Machine-learning estimates (not simulated directly):

amorphous Ta65Te32Ge3 oxide; ML-DFT-r2SCAN (remark: a learned potential made the glass); static dielectric constant 20
amorphous Ta63Ti37 oxide; ML-DFT-r2SCAN (remark: a learned potential made the glass); static dielectric constant 22
La-Ca-O-N glass (cation ratio La:Ca = 69:31, N/(N+O) = 0.28); ML-DFT-r2SCAN (remark: a learned potential made the glass); static dielectric constant 24
amorphous Te oxynitride with 30% N; ML-DFT-r2SCAN (remark: a learned potential made the glass); static dielectric constant 23
Ge–Te–Se glass (30 at.% Ge, 34 at.% Te and 36 at.% Se); ML-DFT-r2SCAN (remark: a learned potential made the glass); static dielectric constant 15
Ga–Ge–Se glass (24 at.% Ga, 4 at.% Ge and 72 at.% Se); ML-DFT-r2SCAN (remark: a learned potential made the glass); static dielectric constant 11
amorphous Ti74Mg26 oxynitride with 51% N; ML-DFT-r2SCAN (remark: a learned potential made the glass); static dielectric constant 30
hafnium germanium niobium oxide glass (Ge/(Hf+Ge+Nb) = 0.1, Nb/(Hf+Ge+Nb) = 0.08); ML-DFT-r2SCAN (remark: a learned potential made the glass); static dielectric constant 18
Ga–Se–S glass (42 at.% Ga, 22 at.% Se and 36 at.% S); ML-DFT-r2SCAN (remark: a learned potential made the glass); static dielectric constant 11
amorphous Mo47Al29Lu24 oxide; ML-DFT-r2SCAN (remark: a learned potential made the glass); static dielectric constant 12
HfZrBOx glass (Hf:Zr:B = 67:24:9); ML-DFT-r2SCAN (remark: a learned potential made the glass); static dielectric constant 19
amorphous Si52Al25Mg23 oxide; ML-DFT-r2SCAN (remark: a learned potential made the glass); static dielectric constant 6.1
amorphous Ge27Se38S35; ML-DFT-r2SCAN (remark: a learned potential made the glass); static dielectric constant 6.5
BSiAlOx glass (B:Si:Al = 59:23:18); ML-DFT-r2SCAN (remark: a learned potential made the glass); static dielectric constant 4.0
amorphous Te76Ta15Ni9 oxide; ML-DFT-r2SCAN (remark: a learned potential made the glass); static dielectric constant 22
SnWGaOx glass (Sn:W:Ga = 60:27:13); ML-DFT-r2SCAN (remark: a learned potential made the glass); static dielectric constant 13